Estimated by a model fitted to DFT

We ran ML-estimated HSE06 on substitutional Cl on the O site in the first coordination shell of Zn occupying one In site in bixbyite In2O3 and found that its defect-pair binding energy for Cl_O(+1) + Zn_In(0) → Cl_O–Zn_In(+1) is 0.68 eV. We ran surrogate HSE06 on a complex of phosphorus replacing a silicon atom and sulfur replacing a silicon atom in zinc-blende SiGe (an ordered alloy) and found that its defect-pair binding energy for P_Si(+1) + S_Si(0) + e⁻ → P_Si–S_Si(0) is 0.35 eV. When a nearest-neighbor pair of an extra, interstitial hydrogen atom and interstitial copper in monoclinic Ga2O3 is calculated with ML-predicted HSE06 (remark: shallow levels aren't counted), the thermodynamic +3/+2 level above the valence band is 1.47 eV. When the N_O substitutional defect as a nearest neighbour of Sc substituting for Hf in polar orthorhombic HfO2 is calculated with ML-predicted HSE06, the energy lowering upon pairing, N_O(+4) + Sc_Hf(-1) → N_O–Sc_Hf(+3) is 1.38 eV. We ran ML-estimated HSE06 on Ti substituting for In paired with a Co atom at an interstitial site in InGaZnO4 in P2/m (an ordered alloy) and found that its neutral binding energy is -0.26 eV. When a single Si atom replacing Be as a nearest neighbour of the B-on-Be substitution in wurtzite BeO is calculated with estimated HSE06, the binding energy for B_Be(-3) + Si_Be(-2) → B_Be–Si_Be(-5) is 0.56 eV. When the B_N-Li_B complex in hexagonal BN is calculated with ML-HSE06 (remark: shallow levels aren't counted), the -2/-3 level relative to the VBM is 5.26 eV. When the Cu interstitial directly beside As substituting for O in alpha-Al2O3 is calculated with surrogate HSE06 (remark: shallow levels aren't counted), the charge transition level (+3/+2) below the conduction band minimum is 6.45 eV. We ran estimated HSE06 on K on Ge's site next to interstitial Mn in rutile GeO2 in P42/mnm and found that its defect-pair binding energy for K_Ge(-3) + Mn_i(+1) → K_Ge–Mn_i(-2) is 1.94 eV. When a C atom occupying a Si site paired with substitutional Ga on the Hf sublattice in hafnon, HfSiO4 is calculated with ML-estimated HSE06, the energy lowering upon pairing, C_Si(-2) + Ga_Hf(-3) → C_Si–Ga_Hf(-5) is -0.95 eV. We ran ML-predicted HSE06 on a complex of an Al_La substitution and an As_La substitution in hexagonal La2O3 in P-3m1 (remark: shallow levels aren't counted) and found that its transition level above valence band (0/-2) is 3.8 eV. We ran ML-predicted HSE06 on W_i, q = +4 in ZnS (zinc-blende) and found that its migration energy is 1.64 eV. When a nearest-neighbor pair of a chromium interstitial and a chlorine atom at an interstitial site in diamond is calculated with ML-HSE06 (remark: shallow levels aren't counted), the E(+1/0) − E_VBM is 3.68 eV. We ran surrogate HSE06 on Fe on La's site next to a vacancy of La in rhombohedral LaAlO3 (remark: shallow levels aren't counted) and found that its transition level above valence band (+1/0) is 0.4 eV. When In on interstitial sites in charge state +1 in zircon, ZrSiO4 is calculated with estimated r2SCAN, the energy barrier for diffusion (excluding formation) is 0.16 eV. We ran estimated HSE06 on the nearest-neighbour pair of interstitial C and Sb occupying one Si site in 4H-SiC and found that its reaction energy gain for Sb_Si(+1) + C_i(-1) → Sb_Si–C_i(0) is 0.48 eV. When the Hf_Ca-Mg_Ca complex in CaF2 in Fm-3m is calculated with estimated HSE06, the neutral binding energy is 0.31 eV. When a complex of Ga occupying one Zr site and a single In atom replacing Zr at nearest-neighbour separation in monoclinic ZrO2 is calculated with ML-predicted HSE06 (remark: shallow levels aren't counted), the 0/-2 thermodynamic level below the CBM is 3.83 eV. When interstitial C next to interstitial H in α-quartz SiO2 in P3221 is calculated with ML-HSE06, the binding energy of the pair in charge state 0 is 3.37 eV. We ran surrogate HSE06 on Se_Te–V_Te pair, q = 0 in zinc-blende CdTe and found that its hopping barrier for long-range diffusion is 1.69 eV. When an extra Cr atom between lattice sites in the first coordination shell of an extra Fe atom between lattice sites in β-Si3N4 is calculated with surrogate HSE06, the pair binding energy at total charge -1 is 1.25 eV. We ran ML-estimated HSE06 on the W_Ga substitutional defect paired with a single Cr interstitial at nearest-neighbour distance in wurtzite GaN and found that its binding energy (positive if they attract) (Fermi level at mid-gap) is -0.03 eV. We ran surrogate HSE06 on a complex of a Sc_Hf substitution and Y replacing a Hf atom in HfZrO4 in Pc (an ordered alloy) and found that its Fermi-level-dependent binding energy at mid-gap is -0.15 eV. When Al replacing a Ga atom next to Cd in place of one Ga atom in zinc-blende GaP is calculated with surrogate HSE06, the binding energy (positive if they attract) (Al_Ga(0) + Cd_Ga(-1) → Al_Ga–Cd_Ga(-1)) is 0.04 eV.